At the ML-r2SCAN+rVV10 with HSE06 band edges level, a Be(0001)/sinoite-structured Si<sub>2</sub>N<sub>2</sub>O(110) stack shows an n-SBH of 4.03 eV.
At the ML-r2SCAN+rVV10 level, BAs(100) with a SrNb<sub>2</sub>O<sub>6</sub>(010) overlayer (remark: this method failed a lab check) shows a W<sub>sep</sub> of 1.34 J m-2.
According to ML-r2SCAN meta-GGA, the (10-14) surface of Li2Nb5C3 [R-3m] has an E<sub>surf</sub> of 1.82 J m-2.
According to ML-r2SCAN+rVV10, orthorhombic Y<sub>2</sub>Sr<sub>5</sub>O<sub>8</sub> [Cmcm] has a m<sub>e</sub>* of 0.61 m0.
According to ML-r2SCAN meta-GGA, molybdenum-silicon-phosphorus glass (72 at.% Mo, 8 at.% Si and 20 at.% P) (remark: a learned potential made the glass; the modulus is about 15% above a fully relaxed glass's) has an elastic modulus (E) of 198 GPa.
According to ML-DD-RSH-CAM, C on the Se site (C_Se) in NbTaCu6Se8 [F-43m] (remark: further charges may be stable) has a charge-state transition level (0/+) referenced to the VBM of 0.67 eV.
According to ML-r2SCAN with HSE06's shift, amorphous gallium-germanium-arsenic (20 at.% Ga, 29 at.% Ge and 51 at.% As) (remark: a learned potential made the glass; this method failed a lab check) has an estimated Tauc band gap of 0.84 eV.
At the ML-r2SCAN meta-GGA level, monoclinic Au<sub>3</sub>AgIn<sub>4</sub>Sr<sub>3</sub> (11-1) [P2/c] shows a work function Φ of 3.33 eV.
According to ML-r2SCAN+D3, amorphous germanium-antimony-sulfur (21 at.% Ge, 11 at.% Sb and 68 at.% S) (remark: a learned potential made the glass) has an estimated band gap E<sub>g</sub> excluding band-tail states of 2.29 eV.
According to ML-HSE06 with spin–orbit coupling, a Cd<sub>0.3125</sub>Zn<sub>0.6875</sub>Se/Mg<sub>0.4375</sub>Zn<sub>0.5625</sub>Se heterostructure, pseudomorphic on InP(001) (remark: this method failed a lab check) has an electron barrier from Zn<sub>0.6875</sub>Cd<sub>0.3125</sub>Se into Zn<sub>0.5625</sub>Mg<sub>0.4375</sub>Se of 0.47 eV.
At the ML-r2SCAN meta-GGA level, triclinic GaInMnLaS<sub>5</sub> (01-1) [P-1] shows an E<sub>surf</sub> of 0.39 J m-2.
At the ML-HSE06 hybrid DFT level, the (001) surface of Pd3(SbO4)2 [P-1] (from the bulk band edges) shows an ionisation energy of 6.78 eV.
According to ML-r2SCAN meta-GGA, amorphous Sb89Ta11 oxide (remark: a learned potential made the glass) has an E<sub>form</sub> of -1.86 eV/atom.
At the ML-r2SCAN meta-GGA level, a Mg<sub>3</sub>Mo/SiO<sub>2</sub> gate stack (remark: a learned potential made the glass) shows a work of adhesion W<sub>ad</sub> for rigid separation of 1.20 J m-2.
According to ML-r2SCAN with HSE06 band edges, Te on Al's site in CuAlTe2 [I-42d] (remark: further charges may be stable) has a charge-state transition level (-/0) referenced to the VBM of 0.91 eV.
At the ML-r2SCAN with HSE06's shift level, amorphous Ge/Bi-doped SiO<sub>2</sub> (10 cation % Ge and 3 cation % Bi) (remark: a learned potential made the glass; this method failed a lab check) shows an estimated Tauc band gap of 6.15 eV.
According to ML-r2SCAN+rVV10, monoclinic Sb<sub>3</sub>AsTe<sub>6</sub> [P2<sub>1</sub>/m] has a m<sub>e</sub>* of 0.254 m0.
According to ML-RPBE, tetragonal Ga<sub>3</sub>MgSc (112) [I-4m2] has an E<sub>ads</sub>(Cl) from RPBE of -1.54 eV.
According to ML-r2SCAN meta-GGA, orthorhombic Pt<sub>3</sub>Pd<sub>6</sub>Ni<sub>9</sub>Ba<sub>20</sub>Se<sub>2</sub> [Pmm2] has an intraband plasma frequency of 1.44 eV.
According to ML-r2SCAN meta-GGA, crystalline Nb3WC4 on amorphous Al2O3 (remark: a learned potential made the glass) has a work of adhesion W<sub>ad</sub> for rigid separation of 1.13 J m-2.
At the ML-r2SCAN, quasi-harmonic to first order level, PKU-5 (Al4B6O15) shows a r²SCAN orientation-averaged coefficient of linear thermal expansion at 300 K of 3.8 ppm/°C.
At the ML-HSE06 hybrid DFT level, YTa3O9 [P21/m] shows an optical permittivity ε<sub>opt</sub> of 4.50.
At the ML-r2SCAN meta-GGA level, the (2-1-13) surface of HfLuO3 [R-3] shows an ionisation energy of 3.19 eV.
At the ML-r2SCAN+rVV10 with HSE06 band edges level, ErSb(100) on an AlN(10-10) substrate (remark: this method failed a lab check; 4f levels left out) shows an n-SBH of 2.63 eV.